Values estimated by a neural network (not first-principles results):

Calculations on Sr9HfAl10V2Pd9 (Pm) with ML-r2SCAN yield a universal anisotropic index of 0.67. With ML-r2SCAN, we obtain for La5CoZn2 (Pbam) a universal anisotropic index of 0.73. Calculations on AuPtFe6 (P4/mmm) with ML-r2SCAN yield a universal anisotropic index of 1.93. Calculations on Ba3La3Mg8Zn6In4 (R-3m) with ML-r2SCAN yield a universal anisotropic index of 0.30. Calculations on CoRhAs2 (Pmn21) with ML-r2SCAN yield a universal anisotropic index of 0.212. Calculations on Ta4CuTe5 (C2/m) with ML-r2SCAN yield a universal anisotropic index of 1.29. With ML-r2SCAN+U, we obtain for BaY3Ga4O12 (P42/mnm) a universal anisotropic index of 0.108. With ML-r2SCAN, we obtain for Mg4Au2Ga (R-3m) a universal anisotropic index of 1.23. Calculations on Er5Ge3Ir2 (P-43m) with ML-r2SCAN yield a universal anisotropic index of 0.217. With ML-r2SCAN+rVV10, we obtain for ordered K2Al0.6In0.4CuAs2 (P-1) a universal anisotropic index of 0.69. With ML-r2SCAN+rVV10, we obtain for Ba2AlSbTe5 (Cmc21) a universal anisotropic index of 0.86. Calculations on Na2ZrAl7Tl3Te15 (C2) with ML-r2SCAN yield a universal anisotropic index of 0.67. With ML-r2SCAN, we obtain for Y2RhPtGa4 (Amm2) a universal anisotropic index of 0.98. Calculations on Au2InTe3 (Imm2) with ML-r2SCAN+rVV10 yield a universal anisotropic index of 1.72. Calculations on ScYNi4 (F-43m) with ML-r2SCAN yield a universal anisotropic index of 0.263. Calculations on C15H10RbNO5 (P21) with ML-r2SCAN+rVV10 yield a universal anisotropic index of 3.1.